Machine-learning estimates for materials that may not exist (not first-principles results).

Calculations on glassy Ge11Te70S19 with ML-r2SCAN+rVV10 (remark: a learned potential made the glass) yield a formation energy relative to the pure elements of 0.03 eV atom⁻¹.
Calculations on glassy Si16Se5Te79 with ML-r2SCAN+rVV10 (remark: a learned potential made the glass) yield a formation energy relative to the pure elements of 0.05 eV atom⁻¹.
With ML-r2SCAN+rVV10, we obtain for glassy Hf0.83Mg0.17O1.696N0.089 (remark: a learned potential made the glass) a formation energy relative to the pure elements of -3.53 eV atom⁻¹.
With ML-r2SCAN+rVV10, we obtain for glassy 43.3Sc2O3-23.3Bi2O3-33.3HfO2 (mol%) (remark: a learned potential made the glass) a formation energy relative to the pure elements of -3.09 eV atom⁻¹.
With ML-r2SCAN+rVV10, we obtain for amorphous Al94Ge6 oxide (remark: a learned potential made the glass) a formation energy relative to the pure elements of -3.11 eV atom⁻¹.
With ML-r2SCAN+rVV10, we obtain for glassy B0.69La0.31O0.879N0.414 (remark: a learned potential made the glass) a formation energy relative to the pure elements of -2.39 eV atom⁻¹.
With ML-r2SCAN+rVV10, we obtain for glassy Si19C52N20H9 (2.887 g/cm3) (remark: a learned potential made the glass) a formation energy relative to the pure elements of -0.02 eV atom⁻¹.
Calculations on glassy Ge93H7 (2.263 g/cm3) with ML-r2SCAN+rVV10 (remark: a learned potential made the glass) yield a formation energy relative to the pure elements of 0.32 eV atom⁻¹.
With ML-r2SCAN+rVV10, we obtain for glassy 91.3GeO2-8.7Ga2O3 (mol%) (remark: a learned potential made the glass) a formation energy relative to the pure elements of -1.73 eV atom⁻¹.
With ML-r2SCAN+rVV10, we obtain for amorphous Hf87Zr13 oxynitride with 73% N (remark: a learned potential made the glass) a formation energy relative to the pure elements of -2.28 eV atom⁻¹.
Calculations on glassy Hf0.59Zr0.25Al0.16O1.326N0.396 with ML-r2SCAN+rVV10 (remark: a learned potential made the glass) yield a formation energy relative to the pure elements of -3.14 eV atom⁻¹.
With ML-r2SCAN+rVV10, we obtain for glassy Zr0.58Al0.42O0.716N0.716 (remark: a learned potential made the glass) a formation energy relative to the pure elements of -2.44 eV atom⁻¹.
Calculations on glassy 35.1Lu2O3-64.9HfO2 (mol%) with ML-r2SCAN+rVV10 (remark: a learned potential made the glass) yield a formation energy relative to the pure elements of -3.76 eV atom⁻¹.
With ML-r2SCAN+rVV10, we obtain for glassy 90.7SnO2-7.1In2O3-2.2Ga2O3 (mol%) (remark: a learned potential made the glass) a formation energy relative to the pure elements of -1.75 eV atom⁻¹.
With ML-r2SCAN+rVV10, we obtain for amorphous Ca46Sr43Zn11 oxide (remark: a learned potential made the glass) a formation energy relative to the pure elements of -2.77 eV atom⁻¹.
Calculations on melt-quenched amorphous Mo65Fe16B19 with ML-DFT-r2SCAN (remark: a learned potential made the glass) yield a formation energy relative to the pure elements of 0.14 eV atom⁻¹.
With ML-DFT-r2SCAN, we obtain for melt-quenched amorphous Ga66B26Si8 (remark: a learned potential made the glass) a formation energy relative to the pure elements of 0.19 eV atom⁻¹.
Calculations on glassy Ge46Sb13Te24Se17 with ML-r2SCAN+rVV10 (remark: a learned potential made the glass) yield a formation energy relative to the pure elements of 0.03 eV atom⁻¹.
Calculations on glassy Ti0.78Zr0.22O1.021N0.653 with ML-r2SCAN+rVV10 (remark: a learned potential made the glass) yield a formation energy relative to the pure elements of -2.61 eV atom⁻¹.
Calculations on glassy 56.2In2O3-31.2GeO2-12.5MgO (mol%) with ML-r2SCAN+rVV10 (remark: a learned potential made the glass) yield a formation energy relative to the pure elements of -1.85 eV atom⁻¹.
Calculations on glassy Si59N17H24 (2.343 g/cm3) with ML-r2SCAN+rVV10 (remark: a learned potential made the glass) yield a formation energy relative to the pure elements of -0.14 eV atom⁻¹.
Calculations on glassy Sn0.62Zn0.24Hf0.14O0.773N0.658 with ML-r2SCAN+rVV10 (remark: a learned potential made the glass) yield a formation energy relative to the pure elements of -1.29 eV atom⁻¹.
With ML-r2SCAN+rVV10, we obtain for glassy Si0.65Ga0.18Mg0.17O1.309N0.287 (remark: a learned potential made the glass) a formation energy relative to the pure elements of -2.44 eV atom⁻¹.
With ML-r2SCAN+rVV10, we obtain for glassy 30.7Nb2O5-57.5SiO2-11.8MgO (mol%) (remark: a learned potential made the glass) a formation energy relative to the pure elements of -2.90 eV atom⁻¹.
Calculations on glassy N61P14Y25 with ML-DFT-r2SCAN (remark: a learned potential made the glass) yield a formation energy relative to the pure elements of -1.53 eV atom⁻¹.
With ML-r2SCAN+rVV10, we obtain for glassy 45.4In2O3-22.7Ga2O3-23.5ZnO-8.4SnO2 (mol%) (remark: a learned potential made the glass) a formation energy relative to the pure elements of -1.81 eV atom⁻¹.
Calculations on glassy Mg22Se78 with ML-r2SCAN+rVV10 (remark: a learned potential made the glass) yield a formation energy relative to the pure elements of -0.39 eV atom⁻¹.
Calculations on glassy As15Te70S10Se5 with ML-r2SCAN+rVV10 (remark: a learned potential made the glass) yield a formation energy relative to the pure elements of 0.10 eV atom⁻¹.
With ML-r2SCAN+rVV10, we obtain for amorphous S36As17Te33Se14 (remark: a learned potential made the glass) a formation energy relative to the pure elements of 0.04 eV atom⁻¹.
Calculations on melt-quenched amorphous Fe65B19Si16 with ML-DFT-r2SCAN (remark: a learned potential made the glass) yield a formation energy relative to the pure elements of -0.06 eV atom⁻¹.
With ML-DFT-r2SCAN, we obtain for melt-quenched amorphous Ni66Si24Mo6B4 (remark: a learned potential made the glass) a formation energy relative to the pure elements of -0.29 eV atom⁻¹.
Calculations on glassy Si0.52Al0.33B0.08Y0.07O1.392N0.246 with ML-r2SCAN+rVV10 (remark: a learned potential made the glass) yield a formation energy relative to the pure elements of -2.74 eV atom⁻¹.